Estimated by a model fitted to DFT

When the TiO2-ended SrTiO$_3$(001) (cubic perovskite structure)/Zr(0001) interface is calculated with estimated r2SCAN+rVV10 (remark: this method failed a lab check: a work of adhesion's change between two substrates), the separation work is 2.85 J m-2.
We ran estimated r2SCAN+rVV10 on a D022 NbGa$_3$(101)/rhombohedral Ga$_2$O$_3$(01-12) stack (remark: this method failed a lab check: work of separation) and found that its ideal work of separation (W$_{sep}$) is 1.47 J m-2.